Neural-network predictions for known or invented materials (not first-principles results)

Within ML-r²SCAN+rVV10 with HSE06 band edges, Pmmn Cu3Al(100) on P2/c Lu2WO6(100) (remark: this method failed a lab check) is found to have an n-SBH of 0.68 eV.

Within ML-r²SCAN+rVV10 with HSE06 band edges, P-3m1 ZrTe2(0001) on I-42d AgAlS2(101) (remark: this method failed a lab check) is found to have an n-SBH of 1.97 eV.

Within ML-r²SCAN+rVV10 with HSE06 band edges, Al(110)/SnO$_{2}$(100) (remark: this method failed a lab check) is found to have an n-SBH of -0.56 eV.

Within ML-r²SCAN+rVV10 with HSE06 band edges, Fe(110)/As$_{2}$Se$_{3}$(010) (remark: this method failed a lab check) is found to have an n-SBH of 1.28 eV.

RuB$_{2}$(110)/MgO(100) was studied in ML-r²SCAN+rVV10 with HSE06 band edges (remark: this method failed a lab check), where its n-SBH equals 3.70 eV.

tetragonal MoO$_{2}$(001)/Y$_{3}$Al$_{5}$O$_{12}$(100), lattice match 2 was studied in ML-r²SCAN+rVV10 with HSE06 band edges (remark: this method failed a lab check), where its n-SBH equals 2.45 eV.

I4/mmm In(110) on P63/mmc AgAlO2(10-10) was studied in ML-r²SCAN+rVV10 with HSE06 band edges (remark: this method failed a lab check), where its n-SBH equals 0.68 eV.

TiN(100)/ZnSnF$_{6}$(01$\bar{1}$2) was studied in ML-r²SCAN+rVV10 with HSE06 band edges (remark: this method failed a lab check), where its n-SBH equals 0.36 eV.